Estimated by a model fitted to DFT

surrogate r²SCAN+rVV10 run on P63/mmc Co(10-10) on Cmc21 K2Se3(010) (remark: this method failed a lab check: work of separation) finished: ideal work of separation (W_sep) = 2.04 J/m²